Formula, Symmetry, System, Functional, Remark, (+/0) defect level above the top of the valence band [eV]
tetragonal ErBi₂O₄Cl, P4/mmm, H at an interstitial site, ML-r²SCAN with HSE06 band edges, further charges may be stable; 4f levels left out, 2.43
monoclinic MnGe₁₃Si₁₇P, Pm, substitutional Rh on the Ge site, ML-r²SCAN with HSE06 band edges, further charges may be stable, 0.17
monoclinic Cu₂CdSnSe₂S₂, C2, substitutional Sb on the Sn site, ML-r²SCAN with HSE06 band edges, further charges may be stable, 0.65
MgSnSb2, P2221, Sn vacancy, ML-r²SCAN with HSE06 band edges, further charges may be stable, 0.08
Nb2Ni3Te8, Pbam, Ac on Ni's site, ML-DFT-HSE06, further charges may be stable, 0.53
hexagonal potassium hexafluorohafnate, P6̄2m, substitutional Fe on the Hf site, ML-DFT-HSE06, further charges may be stable, 1.55
Zn4Te3Se, Pmm2, H on Se's site, ML-DFT-HSE06, further charges may be stable, 1.06
zinc-blende Sn₀.₅Si₀.₅, -, Sn self-interstitial, ML-r²SCAN+rVV10 with HSE06 band edges, further charges may be stable, 0.50
hexagonal cesium cadmium bromide, P6₃/mmc, substitutional Ag on the Cd site, ML-r²SCAN+rVV10 with HSE06 band edges, further charges may be stable, 0.58
rhombohedral BaAl₂O(BO₃)₂, R32, substitutional Ni on the Al site, ML-DFT-HSE06, further charges may be stable, 0.18
monoclinic Ga₂Ti₂O₇, P2/m, Ga antisite on the Ti site, ML-DD-RSH-CAM, further charges may be stable, 1.62
monoclinic silica, C2/c, substitutional C on the Si site, ML-DFT-HSE06, further charges may be stable, 1.17
rhombohedral Zn₃Al₂Se₆, R3, Se antisite on the Zn site, ML-DFT-HSE06, further charges may be stable, 0.56
monoclinic TiSn₃Ge₈Te₁₂, Cm, Ge antisite on the Ti site, ML-r²SCAN+rVV10 with HSE06 band edges, further charges may be stable, 0.01
monoclinic AlZnCdSi₄As₅, P2/c, vacant As site, ML-DD-RSH-CAM, further charges may be stable, 0.45
rhombohedral ordered Cd₀.₈Zn₀.₂S, R3m, substitutional Gd on the Cd site, ML-DFT-HSE06, further charges may be stable; 4f levels left out, 2.18